Formula; Symmetry; System; Method; Remark; Result
monoclinic ZnV2O6 (10-1) on tetragonal CuInS2 (110); -; -; ML-r2SCAN+rVV10 with HSE06 band edges; -; valence band offset ΔEv (positive if lower in CuInS2) -2.41 eV
Zr2MnZn10Ag7Sb; P4mm; -; ML-r2SCAN; -; formation energy -0.11 eV atom⁻¹
SrYO3; P21/c; at 300 K; ML-r2SCAN; -; lattice contribution to thermal conductivity in the isotopically pure limit 2.86 W/m-K
Li5AlTe3Se; Cmcm; -; ML-r2SCANh; -; ion-clamped dielectric constant 4.59
Ni (001) on a K-terminated KMgF3 (001) substrate; -; -; ML-r2SCAN+rVV10 with HSE06 band edges; -; electron Schottky barrier 5.58 eV
melt-quenched amorphous silicon tungsten aluminum titanium oxide (W/(Si+W+Al+Ti) = 0.2, Al/(Si+W+Al+Ti) = 0.12, Ti/(Si+W+Al+Ti) = 0.12); -; -; ML-r2SCAN+rVV10; a learned potential made the glass; mass density 3.23 g/cm³
Cu2BeSiSe4; I-4; (1 0 0) slab, from the bulk band edges; ML-HSE06; -; VBM depth below vacuum 5.92 eV
ε-TiO; -; -; ML-r2SCAN; -; average linear thermal expansion coefficient at 300 K 7.0 10⁻⁶/K